Surrogate-model predictions

ML-HSE06 run on diamond-cubic Ge, Te on Ge's site next to interstitial Li finished: binding energy (positive if they attract) (Fermi level at mid-gap) = -0.56 eV
ML-HSE06 run on θ-Al2O3, one In atom in place of a host Al atom and the N-on-O substitution side by side finished: complex binding energy, In_Al(0) + N_O(+1) → In_Al–N_O(+1) = 0.06 eV